Estimates, from a fitted model

# ML-estimated rigidity [GPa]; ML-estimated characteristic Debye temperature [kelvin]; ML-estimated enthalpy of formation ΔH_f [eV/atom]; ML-estimated highest phonon frequency [cm^-1]
Mg0.4Ca0.6F2 = 38.4, 494, -4.1, 492
MoNbTa = 68, 307, -0.12, 269
Sc5Fe3 = 30.7, 340, -0.17, 271
orthorhombic Cd(BrO3)2 (P212121) = 14.2, 225, -0.33, 847
Ca3La4O9 = 54, 397, -3.5, 597
CuIn0.98Rh0.02Te2 = 19.5, 194, -0.33, 185
NaYCl4 = 8.7, 209, -2.4, 274
CrAsO4 = 69, 542, -1.8, 944
W2N (ditungsten nitride) = 152, 405, -0.18, 562
ErPt4 = 79, 249, -0.73, 212
YbPrIrO5 = 57, 343, -2.7, 707
NbCrV = 60, 396, -0.04, 358
As2BrF15 = 6.4, 187, -1.8, 819
Nd2TiMnO6 = 75, 456, -3.3, 699
Mn5P4 = 85, 501, -0.55, 425
Zn10Cd3O13 = 36.6, 368, -1.7, 568
NaCaF3 = 31.9, 465, -3.7, 416
CsNbOCl4 = 7.3, 146, -2.0, 814
TlP3Se2O12 = 21.6, 300, -1.7, 1170
tetragonal In2BaTb2O7 (I4/mmm) = 67, 404, -2.9, 680
Fe2.925Ca0.077Sr0.0041Mg0.069Al1.9Si3O12 = 94, 715, -2.8, 1013
NbFeW = 101, 372, -0.06, 328
CdGeN2 (cadmium germanium nitride) = 76, 460, -0.13, 809
Co2S3 (cobalt sesquisulfide) = 60, 454, -0.53, 403